These calculated values have been blurred a little, so none is exact.

Note that the approximate r2SCAN (VASP, on a learned potential's structure, cutoff ev: 450, mesh ang: 32, semicore: True) segregation energy per defect for Mo Σ3(111) with substitutional O at one expanded GB site in a cell of 2 times the boundary area is about -2.2 eV.
The approximate HSE06 functional places the segregation energy (from the interior of Si) for the Ge/Si(110) heterojunction with Se on an interfacial Ge or Si site (1.59×10¹⁴ per cm²) at -0.16 eV.
For the work of separation for Al(001) on SrVO3(110) (cubic perovskite structure) (remark: this method failed its lab check), the approximate r2SCAN+rVV10 value is 1.3 J/m².
The approximate r2SCAN+rVV10 with HSE06 band edges prediction for the valence offset (film less substrate) of cubic SrO(100) covered by tetragonal HgCdTe2(100) [zincblende (110)] is 2.0 eV.
The value we adopt for the approximate r2SCAN conduction band offset (In0.5Ga0.5As less InP) of the In0.5Ga0.5As/InP(001) heterojunction is about -0.33 eV.
The approximate r2SCAN result for the lowest energy found relative to the nearest pair (charge +2, 4.52 Å apart) of a titanium–vacancy defect pair (Ti_Hf–Va_O) in baddeleyite-type HfO2 is about 0.54 eV.
Approximate r2SCAN+rVV10 with HSE06 band edges predicts the hole barrier from the lower sheet into the upper for a ScOBr/BN heterobilayer (remark: this method failed a lab check: barrier for holes) to be 1.7 eV.
Q: What is the approximate r2SCAN+rVV10 with HSE06 band edges hole barrier from the lower sheet into the upper for a CaI2/InOBr heterobilayer (remark: this method failed a lab check: barrier for holes)? A: about -1.04 eV.
Estimated shift of the electron barrier for the Al-doped a-Ti0.50Si0.50/Si contact (wide sample 9, dopant on Si site 5 in plane 1, coordination: 2 Ti + 3 Si) (approximate r2SCAN (VASP, relaxed)): -0.02 eV.
Estimated segregation energy per defect for a Σ17(410) copper grain boundary with carbon in interstice 3 and sulfur replacing the host atom at the compact site (approximate r2SCAN (Ansatz, relaxing)): -1.0 eV.
For B_i migration in rocksalt MgO (Fm-3m, #225, 3+ charge state), we find the approximate r2SCAN migration barrier (in all three dimensions) to be about 2.6 eV.
